Calculated results with some random noise added

{"formula": "ferroelectric orthorhombic HfO₂", "case": "N-C pair (N_O–C_O)", "xc": "approximate HSE06", "ε(-/3-) − Ev [eV]": 3.96}
{"formula": "HfZrO4", "sg": "Pc", "case": "Mg on Hf's site next to Si on Hf's site, an ordered alloy", "xc": "approximate HSE06", "remark": "some electrons of Mg_Hf–Si_Hf(-4) may be the host's own; Mg_Hf–Si_Hf(-4) may not be converged", "ε(2-/4-) − Ev [eV]": 5.31}